Estimated by a model fitted to DFT

HfO2 (P21/c), In migration by the vacancy mechanism, monoclinic, on Hf's site, paired with a vacancy of Hf, charge -5 by ML-HSE06 => migration enthalpy 2.37 eV